BiNbNp₂Cs₂S₇ [C2/m]; ML-r2SCAN+rVV10; Debye temperature 188 K
BaPd5Ge3 [Cmcm]; ML-r²SCAN; R at λ = 450 nm 49.6 %
Sr₂C₂F [C2/c]; ML-r²SCAN; absorption cross section per unit volume of a small sphere in water from 400 to 700 nm 18.1 μm²/μm³
Sn₃Cd₃Zn₆Te₁₀S₃ [Cmc2₁]; ML-r2SCAN+rVV10; F_vib(100 K) 14.7 meV atom⁻¹
C₈H₁₄CuN₄S₆ [P2]; ML-r2SCAN+rVV10 shifted to the HSE06 gap; refractive index n (λ → ∞) 1.98
Nb₂CoGa intermetallic [P4/mmm]; ML-r²SCAN; 11 component of the elastic stiffness tensor in Voigt notation 228 GPa
AlCr₂Ge₃Ru₂ [Pmmm]; ML-r²SCAN; ε″ (interband, 2 eV) 20.2
Rh₆MgGeP₃ [P-6m2]; ML-r²SCAN; ε″ (interband, 5 eV) 9.3